These calculated values have been blurred a little, so none is exact.

With exchange and correlation described by approximate r2SCAN meta-GGA, the binding energy (positive if they attract) (Al_Ti(-1) + Ga_Ti(-1) → Al_Ti–Ga_Ti(-2)) for an Al–Ga defect pair (AlTi–GaTi) in rutile (TiO₂) (remark: sensitive to the host's soft mode) is about 0.07 eV.
For the binding energy (positive if they attract) (Al_Sc(0) + v_O(+2) → Al_Sc–v_O(+2)) of Al on Sc's site next to a vacancy of O in cubic Sc2O3 (Ia-3), approximate PBE0 yields 0.5 eV.
Our approximate HSE06 hybrid DFT estimate of the binding energy (positive if they attract) (F_S(+1) + H_i(+1) → F_S–H_i(+2)) for a F–H defect pair (F_S–Hᵢ) in 2H-MoS₂ is -0.01 eV.
Within approximate HSE06 hybrid DFT, the binding energy (positive if they attract) (Sr_Hf(-2) + W_Hf(-1) → Sr_Hf–W_Hf(-3)) for a Sr–W defect pair (SrHf–WHf) in m-HfO₂ comes to about -0.4 eV.
Method: approximate HSE06 hybrid DFT; property: binding energy (positive if they attract) (Al_Hf(-1) + Ta_Hf(-2) → Al_Hf–Ta_Hf(-3)); structure: an Al–Ta defect pair (AlHf–TaHf) in o-HfO₂ (Pca2₁, No. 29) (remark: some electrons of Al_Hf–Ta_Hf(-3) may be the host's own); value: 0.0 eV.
This section concerns a Si–vacancy defect pair (SiB–VB) in BN (F4̄3m, No. 216), whose binding energy (positive if they attract) (Si_B(+1) + v_B(0) → Si_B–v_B(+1)) in approximate PBE0 is 0.69 eV.
This section concerns O on S's site next to a vacancy of Mo in 2H-MoS2 (P63/mmc), whose binding energy (positive if they attract) (O_S(0) + v_Mo(-1) → O_S–v_Mo(-1)) in approximate HSE06 hybrid DFT is 0.76 eV.
Here the binding energy (positive if they attract) (Sn_Ga(+1) + Zr_Ga(+1) → Sn_Ga–Zr_Ga(+2)) for a Sn–Zr defect pair (SnGa–ZrGa) in β-Ga₂O₃ is given by approximate PBE0 as -0.11 eV.
We consider an Al–vacancy defect pair (AlGa–VGa) in wurtzite GaN, for which the approximate HSE06 hybrid DFT binding energy (positive if they attract) (Al_Ga(0) + v_Ga(+1) → Al_Ga–v_Ga(+1)) is -0.11 eV.
In the approximate r2SCAN meta-GGA description of a Se–vacancy defect pair (SeP–VP) in zinc-blende InP, the binding energy (positive if they attract) (Se_P(+1) + v_P(+1) → Se_P–v_P(+2)) is -0.2 eV.
Entry for a La–La defect pair (LaHf–LaHf) in HfZrO₄ (Pc, No. 7, alloy in an ordered configuration) (remark: the host may rearrange around La_Hf–La_Hf(+2); La_Hf–La_Hf can rearrange into a lower defect; the host may rearrange around La_Hf(+1)): approximate r2SCAN meta-GGA binding energy (positive if they attract) (La_Hf(+1) + La_Hf(+1) → La_Hf–La_Hf(+2)) = about 0.19 eV.
Note on a Sn–vacancy defect pair (SnGa–VGa) in β-Ga₂O₃ (remark: Sn_Ga–v_Ga can rearrange into a lower defect; v_Ga can rearrange into a lower defect): binding energy (positive if they attract) (Sn_Ga(+1) + v_Ga(-1) → Sn_Ga–v_Ga(0)) with approximate HSE06 hybrid DFT is about 1.0 eV.
Approximate r2SCAN meta-GGA predicts the binding energy (positive if they attract) (Si_Hf(-1) + Si_Hf(-1) → Si_Hf–Si_Hf(-2)) for Si on Hf's site next to Si on Hf's site in HfSiO4 (I41/amd) to be 3.1 eV.
For reference, the approximate HSE06 hybrid DFT binding energy (positive if they attract) (N_C(+1) + H_i(+1) → N_C–H_i(+2)) for N on C's site next to interstitial H in 4H-SiC (P63mc) is about -0.42 eV.
The approximate PBE0 number for the binding energy (positive if they attract) (Sc_Mg(+1) + H_i(-1) → Sc_Mg–H_i(0)) of a Sc–H defect pair (Sc_Mg–Hᵢ) in periclase (MgO) is 1.14 eV.
The short answer is that the approximate HSE06 hybrid DFT binding energy (positive if they attract) (O_i(-2) + O_i(-1) → O_i–O_i(-3)) for an O–O defect pair (Oᵢ–Oᵢ) in α-quartz SiO₂ (P3₂21, No. 154) (remark: O_i–O_i(-3) is lower with its parts further apart; O_i–O_i(-3) may not be converged) is -2.08 eV.
